| formula | space group | case | functional | remark | charge-state transition level (0/1−) referenced to the VBM [eV] |
|---|---|---|---|---|---|
| cubic ordered GaSb0.125As0.875 | F-43m | Y_Ga defect | ML-r2SCAN with HSE06 band edges | further charges may be stable | 1.34 |
| CaLa2O4 | Pnma | N on O's site | ML-r2SCAN with HSE06 band edges | further charges may be stable | 2.01 |
| monoclinic SbPO2Cl6 | P21/c | v_O defect | ML-HSE06 | further charges may be stable | 3.29 |
| Be2GeSiP4 | I-4 | Al on Ge's site | ML-r2SCAN with HSE06 band edges | further charges may be stable | 0.05 |
| tetragonal Cu2BeSiS4 | I-42m | Al_Si defect | ML-r2SCAN with HSE06 band edges | further charges may be stable | 0.18 |
| monoclinic Bi2(SeO3)2(SeO4) | C2/c | F_O defect | ML-r2SCAN with HSE06 band edges | further charges may be stable | 3.12 |
| rhombohedral AlSi8As | R3m | As_Si defect | ML-r2SCAN with HSE06 band edges | further charges may be stable | 1.32 |
| orthorhombic Na2SiAs2 | Ibam | As_Na defect | ML-r2SCAN with HSE06 band edges | further charges may be stable | 1.12 |
| MgCuP | P63/mmc | Mg vacancy | ML-HSE06 | further charges may be stable | 0.02 |
| orthorhombic KCaS3 | Pnma | v_S defect | ML-DD-RSH-CAM | further charges may be stable | 2.88 |
| triclinic Ca5Ti2N6 | P-1 | Ca_Ti defect | ML-r2SCAN with HSE06 band edges | further charges may be stable | 0.86 |
| tetragonal ordered In0.5Al0.5P | P-4m2 | Sn_In defect | ML-DD-RSH-CAM | further charges may be stable | 2.34 |